Output of a DFT surrogate for possibly hypothetical materials (not simulated directly).

Calculations on orthorhombic Ni5Zn (#65) with ML-DFT-r2SCAN yield a reflectance at a wavelength of 450 nm of 62.1 %.

Calculations on tetragonal Ir3LaNb2 (#123) with ML-DFT-r2SCAN yield a reflectance at a wavelength of 450 nm of 54.0 %.